Estimates for ideal, clean interfaces

When Au(111) on ZrSiO4(101) (zircon structure) is calculated with estimated r2SCAN+rVV10 (remark: this method failed a lab check: a work of adhesion's change between two substrates), the work of separation is 0.9 J/m².

We ran estimated r2SCAN+rVV10 on Pd4S(110) [P-421c] on an Au(100) [Fm-3m] substrate and found that its work of separation is 3.01 J/m².

We ran estimated r2SCAN+rVV10 on GaSe(0001) [P-6m2] on a HfSiO4(101) [I41/amd] substrate and found that its work of separation is 0.46 J/m².

We ran estimated r2SCAN+rVV10 on Al(100) [Fm-3m] on an AlInN2(010) [Pmc21] [wurtzite (10-10)] substrate (remark: this method failed a lab check: work of separation) and found that its work of separation is 2.31 J/m².

When P21/c As2S3(010) on P213 RuSi(110) is calculated with estimated r2SCAN+rVV10, the work of separation is 1.17 J/m².

When YB12(111) [Fm-3m] on a Zn(0001) [P63/mmc] substrate is calculated with estimated r2SCAN+rVV10, the work of separation is 2.51 J/m².

When Hf3Ge(100) [P42/n] on a BeTe(100) [F-43m] substrate is calculated with estimated r2SCAN+rVV10 (remark: this method failed a lab check: work of separation), the work of separation is 2.16 J/m².

We ran estimated r2SCAN+rVV10 on Be(0001) on TiO2(001) (anatase structure) (remark: this method failed a lab check: a work of adhesion's change between two substrates) and found that its work of separation is 1.31 J/m².

When La4Ti3O12(01-12) [R-3] on a BaCO3(100) [Pnma] substrate is calculated with estimated r2SCAN+rVV10, the work of separation is 1.05 J/m².

When Pnma SrCaSi(001) on P63/mmc BaAgSb(11-20) is calculated with estimated r2SCAN+rVV10, the work of separation is 1.04 J/m².

When Pd4Se(001) [P-421c] on a Ta(110) [Im-3m] substrate is calculated with estimated r2SCAN+rVV10, the work of separation is 4.78 J/m².

When the interface between Ca(111) and fluorite-structured CoSi2(111) is calculated with estimated r2SCAN+rVV10 (remark: this method has passed no lab check, and failed one on pairs that react), the work of separation is 2.88 J/m².